Estimated by a model fitted to DFT

* cuprite Cu2O, Te occupying one O site and Li at a site normally held by Cu on neighbouring sites: ML-predicted HSE06 stabilization energy of the pair in Li_Cu(0) + Te_O(0) → Li_Cu–Te_O(0) 0.2 eV